compound	space group	case	functional	energy to exchange two nearby atoms [eV]
Cu2AsSm2S5	Cm	Cu–As antisite pair, charge: 0	ML-r2SCAN	1.0
Na3Pm2ErTe6	C2/m	Er–Pm antisite pair, charge: 0	ML-r2SCAN+rVV10	0.0
CuS2	C2/m	S and Cu on each other's sites, charge: 0	ML-r2SCAN	2.1
NaNiGa2	Cmcm	Ni–Na antisite pair, charge: 0	ML-r2SCAN	1.6
W3Pd5	Ibam	Pd–W antisite pair, charge: 0	ML-r2SCAN	0.5
NiBi2Ta2O9	Cmc21	Bi–Ni antisite pair, charge: 0	ML-r2SCAN	1.9
Ni15ZnO16	P4/mmm	Ni–Zn antisite pair, charge: 0	ML-r2SCAN	0.3
RhPd8Pt2	C2/m	Rh–Pd antisite pair, charge: 0	ML-r2SCAN	0.0
V4ZnBi2	Cmcm	Zn and V on each other's sites, charge: 0	ML-r2SCAN	1.1
YGa2Ni2Pd2Au2	P-6m2	Ga–Pd antisite pair, charge: 0	ML-r2SCAN	0.6
Sr3Ga3SbS2O14	P321	Ga–S antisite pair, charge: 0	ML-r2SCAN	1.6
Be2SnSiP4	I-4	Sn–Si antisite pair, charge: 0	ML-r2SCAN	0.1
BaAs2Si2	P21/c	As–Si antisite pair, charge: 0	ML-r2SCAN	1.7
manganese phosphide	P6/mmm	Mn–P antisite pair, charge: 0	ML-r2SCAN	4.0
AlMgSbO	P4/nmm	Sb–Mg antisite pair, charge: 0	ML-r2SCAN	3.6
Ca2HfGePbO8	P-1	Ge–Ca antisite pair, charge: 0	ML-r2SCAN+U	3.1
Y3Se4	I-43d	Y–Se antisite pair, charge: 0	ML-r2SCAN+rVV10	6.0
Sr3LaRhO6	R-3c	Sr–La antisite pair, charge: 0	ML-r2SCAN	0.9
Ag2CuGeO4	C2/m	Cu–Ag antisite pair, charge: 0	ML-r2SCAN+U	1.0
Mg2Ga	P-62c	Ga and Mg on each other's sites, charge: 0	ML-r2SCAN	0.8
neodymium metaborate	Pbcn	O–B antisite pair, charge: 0	ML-r2SCAN	8.3
La2MnCu6Ge6	Cmmm	Cu and Ge on each other's sites, charge: 0	ML-r2SCAN	0.7
Ag2MgScF7	Imma	Sc–Mg antisite pair, charge: 0	ML-r2SCAN	0.4
C6H6CdN4O4	P-1	C–N antisite pair, charge: 0	ML-r2SCAN	1.1
LaCrSi3	P63/mmc	Cr–Si antisite pair, charge: 0	ML-r2SCAN	2.6
cobalt tetraboride	Pnnm	B–Co antisite pair, charge: 0	ML-r2SCAN	3.0
Hf2In7Ga14SiN25	P-1	Ga–In antisite pair, charge: 0	ML-r2SCAN	-0.4
trivanadium silicide	Pm-3n	V–Si antisite pair, charge: 0	ML-r2SCAN	1.5
YScRuIn	P4mm	In–Ru antisite pair, charge: 0	ML-r2SCAN	1.3
ZnGa	I41/a	Ga and Zn on each other's sites, charge: 0	ML-r2SCAN	0.3
Mn4CoAl	P-1	Al–Co antisite pair, charge: 0	ML-r2SCAN	0.1
Sc4Nb7Y6	Im-3m	Y–Nb antisite pair, charge: 0	ML-r2SCAN	0.7